Surrogate-model predictions

{"compound": "corundum (aluminum oxide)", "system": "interstitial vanadium neighboring a Nb-on-Al substitution", "method": "estimated HSE", "pair binding energy ((Nb_Al-vanadium_i)^{0} formed from Nb_Al^{0} + vanadium_i^{0}, energy cost of separating the pair) [eV]": 1.68}